At the ML-r2SCAN meta-GGA level, CoNi₅ (P6/mmm, hexagonal) shows a log moment slope with log volume of 0.58. At the ML-r²SCAN shifted to the HSE06 gap level, CuO₃ (Imm2, orthorhombic) shows a refractive index at 589 nm of 3.11. According to ML-r²SCAN+rVV10, CoMnAs₂ (P4̄m2, tetragonal) has an elastic constant (C33) of 102 GPa. At the ML-r2SCAN meta-GGA level, Sr₆SiO₈ (Fm3̄m, cubic) shows a highest longitudinal phonon frequency at gamma of 599 cm-1. According to ML-r²SCAN+rVV10, SbSe₂ (Cmce, orthorhombic) has a lowest plasmon of 8.4 eV. According to ML-r2SCAN meta-GGA, TiMnRhPt (F-43m) has a reflectance (dip in reflectance) of 45.7 %. According to ML-HSE06 hybrid DFT, Cd2SnGeN4 (Pc) has an estimated least direct gap with spin-orbit coupling of 1.44 eV. At the ML-r²SCAN+rVV10 and r²SCAN level, LiGaGeSe₄ (I4̄, tetragonal) shows a hole polaron mass of 0.96 m_e. At the ML-r²SCAN+rVV10 level, NiGa₂Te₂ (Ibam, orthorhombic) shows a resistivity times mean free path along best axis of 92 ×10⁻¹⁶ Ω m². At the ML-r2SCAN meta-GGA level, NbV₂Fe₃Ge₆ (P2₁, monoclinic) shows a magnetisation of 0.001 T. At the ML-r²SCAN+U level, FeGaO₄ (I4₁md, tetragonal) shows an elastic constant (C11) of 400 GPa. According to ML-r²SCAN+U, Al₃MgNi₄O₁₂ (Im3̄, cubic) has a magnetisation of 0.228 T. According to ML-r²SCAN+U, Ra3MnTa2O9 (P-3m1) has a log moment slope with log volume of 0.04. According to ML-r2SCAN meta-GGA, LaPt2Co2 (I4/mmm) has a cohesive energy of 5.53 eV/atom. At the ML-r2SCAN meta-GGA level, W₃Sb₂PdSi₃ (C2, monoclinic) shows a width of hyperbolic range of 0.000 eV. According to ML-r2SCAN meta-GGA, LaYZrTaPt (C2/m, monoclinic) has a reflectance (650 nm) of 58.5 %. At the ML-r2SCAN meta-GGA level, LaTh₃Ga₈Pd₂ (Cmmm, orthorhombic) shows a longitudinal sound speed of 4.35 km/s. According to ML-r2SCAN meta-GGA, V₃Cr (Cm, monoclinic) has a hydrostatic bulk modulus of 143 GPa. According to ML-r²SCAN+rVV10, Al₂Te₂S (C2, monoclinic) has an estimated band gap with spin-orbit coupling of 2.18 eV. At the ML-r2SCAN meta-GGA level, Fe₄GaSiC₂ (P6̄m2, hexagonal) shows an interband ε2 (1 eV) of 28.8. According to ML-r2SCAN meta-GGA, a neutral vacant yttrium site (Va(Y)) in YSbSe₃ (P2₁/m, monoclinic) has a change of the net moment by a vacancy of 0.738 μB. According to ML-r2SCAN meta-GGA, Ca₇Al₄Ga₉Pt₄ (C2/m, monoclinic) has an interband ε2 (3 eV) of 12.4. At the ML-r2SCAN meta-GGA level, Sr₆Sc₄Al₅Pd₅ (P4/mmm, tetragonal) shows a reflectance (550 nm) of 53.0 %. According to ML-r2SCAN meta-GGA, Rh₆ZnGe (P6̄m2, hexagonal) has an interband ε2 (1 eV) of 65.